Surrogate-model predictions.

Compound & Space group & Functional & Room-temperature resistivity [μΩ-cm] \\
\hline
nickel germanide Ni$_{2}$Ge & #139 & ML-r2SCAN & 9.6 \\
Sr-Ca-Zn compound SrCa$_{2}$Zn$_{2}$ & #65 & ML-PBEsol & 22.1 \\
niobium nickel germanide NbNiGe$_{3}$ & #107 & ML-r2SCAN & 36.1 \\
MoNb2C2 & R-3m & ML-r2SCAN & 21.4 \\
Sr-Pd-Bi compound SrPd$_{2}$Bi$_{2}$ & #11 & ML-r2SCAN & 41.5 \\
YRu4As2 & P42/mnm & ML-r2SCAN & 64 \\
B$_{2}$C$_{6}$Li$_{3}$ & #42 & ML-r2SCAN & 7.5 \\
manganese boride MnB & #63 & ML-r2SCAN & 17.7 \\